Machine-learning estimates (not simulated directly).

With ML-r2SCAN+rVV10, we obtain for the cubic YPd3(110)/PdPtS2(110) [I-42d] interface (remark: this method failed a lab check) a W_sep of 2.7 J m⁻². Calculations on orthorhombic W15SiPd2C6 (Pmmn, #59) with ML-DFT-r2SCAN yield an enthalpy of formation of -0.1 eV per atom. Calculations on monoclinic Tc5ZrC6 (C2/m, #12) with ML-DFT-r2SCAN yield a Drude plasma frequency calculated with r2SCAN of 3.5 eV. Calculations on the (201) face of monoclinic Bi3La12AsO28 (C2/m, #12) with ML-DFT-r2SCAN yield an E_vac − E_VBM of 5.4 eV. Calculations on the Sn/Ga0.5625In0.4375P heterojunction on a (001) GaAs substrate with ML-HSE06 + SOC (remark: this method failed a lab check) yield a conduction band step from Sn to In0.4375Ga0.5625P of 0.2 eV. Calculations on triclinic ZnY14Sr2Na4Cs2O27 (P-1, #2) with ML-DFT-HSE06 yield a predicted bandgap energy of 5.1 eV. Calculations on the Cu–Fr antisite pair in rhombohedral Cu3Na2FrP2 (R-3m, #166) (charge: 0) with ML-DFT-r2SCAN yield a total energy change on exchanging the positions of two nearby atoms of 3.0 eV. Calculations on Co0.39Ni0.22Fe0.15B0.24 metallic glass with ML-DFT-r2SCAN (remark: a learned potential made the glass; the modulus is about 15% above a fully relaxed glass's) yield a tensile modulus of 172 GPa. With ML-r2SCAN+rVV10, we obtain for P-6m2 MoC(10-10) on P4/nmm BaZrN2(001) (remark: this method failed a lab check) a W_sep of 1.0 J m⁻². With ML-r2SCAN+rVV10 with HSE06 band edges, we obtain for Ho on Au's site in Na2AuSb (Cmcm) (remark: further charges may be stable; 4f levels left out) a (+/0) CTL above the VBM of 0.5 eV. Calculations on O vacancy hopping in trigonal InRhO3 (P-3, #147) (ion charge: -2, path: the easiest) with ML-HSE06 on a learned potential's paths yield an activation energy for migration of 1.3 eV. Calculations on tetragonal WTa3Se2 (P4mm, #99) with ML-DFT-HSE06 yield a predicted bandgap energy of 0.0 eV.